Task: estimate the ML-r²SCAN+rVV10 with HSE06 band edges result for Pb(001) on BaO(001) (rock salt structure).
Answer: n-type Schottky barrier height 1.45 eV

Q: What does ML-r²SCAN+rVV10 with HSE06 band edges give for CuZn(110) on ZrO2(001) (tetragonal zirconia structure)?
A: The n-type Schottky barrier height is 1.11 eV.

Q: What does ML-r²SCAN+rVV10 with HSE06 band edges give for the Pt(001)/LiTaO$_{3}$(10$\bar{1}$0) interface?
A: The n-type Schottky barrier height is 2.17 eV.

Task: estimate the ML-r²SCAN+rVV10 with HSE06 band edges result for the Ti(0001)/LaInO$_{3}$(001) interface.
Answer: n-type Schottky barrier height 0.65 eV

Task: estimate the ML-r²SCAN+rVV10 with HSE06 band edges result for the Tl(0001)/Nb$_{2}$O$_{5}$(100) interface.
Answer: n-type Schottky barrier height 0.30 eV

Task: estimate the ML-r²SCAN+rVV10 with HSE06 band edges result for the RuAl(110)/YPO$_{4}$(100) interface.
Answer: n-type Schottky barrier height 3.57 eV

Task: estimate the ML-r²SCAN+rVV10 with HSE06 band edges result for the V(110)/La-terminated La$_{2}$SiO$_{5}$(010) interface.
Answer: n-type Schottky barrier height 1.72 eV

Task: estimate the ML-r²SCAN+rVV10 with HSE06 band edges result for the Ir(111)/ZnWO$_{4}$(010) interface.
Answer: n-type Schottky barrier height 0.87 eV

Task: estimate the ML-r²SCAN+rVV10 with HSE06 band edges result for the Au(111)/KBr(110) interface.
Answer: n-type Schottky barrier height 3.06 eV

Task: estimate the ML-r²SCAN+rVV10 with HSE06 band edges result for the Ce(111)/LaScO$_{3}$(010) interface.
Answer: n-type Schottky barrier height 1.78 eV

Task: estimate the ML-r²SCAN+rVV10 with HSE06 band edges result for the Mo(110)/LiF(001) interface.
Answer: n-type Schottky barrier height 5.89 eV

Q: What does ML-r²SCAN+rVV10 with HSE06 band edges give for the Ir(001)/AlPO$_{4}$(10$\bar{1}$2) interface?
A: The n-type Schottky barrier height is 3.45 eV.